Estimates for ideal, clean interfaces

Fm-3m Au(111) on P4/nmm BaHCl(001) by ML-r2SCAN+rVV10 (remark: this method failed a lab check: work of separation) -> interface separation energy 0.5 J/m^2
cubic LaB₆ (111)/δ-TaNi₃ (001) interface by ML-r2SCAN+rVV10 -> interface separation energy 3.1 J/m^2
Fm-3m BaF2(111) on C2/c ZrMo2O8(20-1) by ML-r2SCAN+rVV10 -> interface separation energy 1.1 J/m^2
tetragonal ZnF₂ (100)/B1 NaH (100) interface by ML-r2SCAN+rVV10 -> interface separation energy 0.5 J/m^2
CsCl-type HoRh (111)/cubic InSb (111)B interface by ML-r2SCAN+rVV10 (remark: this method failed a lab check: work of separation) -> interface separation energy 2.7 J/m^2
Sb (0001) on a Mo₂C (110) substrate by ML-r2SCAN+rVV10 (remark: this method has passed no lab check, and failed one on pairs that react) -> work of interfacial separation per unit area 2.2 J/m^2
tetragonal MoO₂ (101)/orthorhombic YSi (010) interface by ML-r2SCAN+rVV10 -> interface separation energy 2.9 J/m^2
I4/mmm In(001) on I-42m Ag2BaGeS4(001) by ML-r2SCAN+rVV10 (remark: this method failed a lab check: work of separation) -> interface separation energy 0.7 J/m^2
α-Ga (100)/orthorhombic YGe (010) interface by ML-r2SCAN+rVV10 -> interface separation energy 1.9 J/m^2
hexagonal VB₂ (101̄2)/cubic CoO (100) interface by ML-r2SCAN+rVV10 (remark: this method failed a lab check: work of separation) -> interface separation energy 2.5 J/m^2
t-ZrO₂ (100)/trigonal La₂O₂S (0001) interface by ML-r2SCAN+rVV10 -> interface separation energy 1.8 J/m^2
CuAu-type NbIr (101)/tetragonal SnO₂ (101) interface by ML-r2SCAN+rVV10 (remark: this method failed a lab check: work of separation) -> interface separation energy 3.4 J/m^2
B2 YbIn (110)/bixbyite Lu₂O₃ (110) interface by ML-r2SCAN+rVV10 (remark: this method failed a lab check: work of separation) -> interface separation energy 2 J/m^2
cubic ScB₁₂ (110)/rhombohedral KSmS₂ (101̄4) interface by ML-r2SCAN+rVV10 (remark: this method failed a lab check: work of separation) -> interface separation energy 1.3 J/m^2
cubic La (111)/hexagonal Zr (101̄0) interface by ML-r2SCAN+rVV10 -> interface separation energy 2.6 J/m^2
MgCu2-type ScNi₂ (110)/cubic SiGe (110) interface by ML-r2SCAN+rVV10 (remark: this method failed a lab check: work of separation) -> interface separation energy 3.6 J/m^2